Machine-learning estimates, not calculations

monoclinic Pt6Si5 (001) deposited on cubic lanthanum monosulfide (100) by estimated r2SCAN+rVV10 → work of separation 2.25 J/m²
zinc (0001) on top of thorium dioxide (111) by estimated r2SCAN+rVV10 (remark: this method failed a lab check: a work of adhesion's change between two substrates) → work of separation 0.6 J/m²
α-Ti3SiC2 (0001) deposited on trigonal SrMg2Bi2 (0001) by estimated r2SCAN+rVV10 (remark: this method failed a lab check: work of separation) → work of separation 2.18 J/m²
Heusler Co2MnSn (111) deposited on monoclinic indium tantalate (010) by estimated r2SCAN+rVV10 (remark: this method failed a lab check: work of separation) → work of separation 1.88 J/m²
lanthanum (111) on top of Ti-ended Ti2AlN (0001) by estimated r2SCAN+rVV10 (remark: this method has passed no lab check, and failed one on pairs that react) → work of separation 2.9 J/m²
cubic ytterbium (100) deposited on orthorhombic Zr3AlN (001) by estimated r2SCAN+rVV10 → work of separation 1.93 J/m²
monoclinic Pt6Si5 (001) deposited on orthorhombic lead bromide (001) by estimated r2SCAN+rVV10 (remark: this method failed a lab check: work of separation) → work of separation 0.73 J/m²
rhombohedral KPrO2 (10-14) deposited on cubic lutetium oxide (100) by estimated r2SCAN+rVV10 → work of separation 1.16 J/m²
tetragonal Hf3Ge2 (100) deposited on tetragonal Ba2OTe (001) by estimated r2SCAN+rVV10 (remark: this method failed a lab check: work of separation) → work of separation 1.15 J/m²
tetragonal MnIr (112) deposited on tetragonal barium titanate (100) by estimated r2SCAN+rVV10 (remark: this method failed a lab check: work of separation) → work of separation 1.93 J/m²
titanium disilicide (010) (Cmcm) deposited on tetragonal Ga2AsP (001) [zincblende (100)] by estimated r2SCAN+rVV10 (remark: this method failed a lab check: work of separation) → work of separation 1.98 J/m²
cubic ScPt (110) deposited on tetragonal AlInAs2 (100) [zincblende (110)] by estimated r2SCAN+rVV10 (remark: this method failed a lab check: work of separation) → work of separation 1.92 J/m²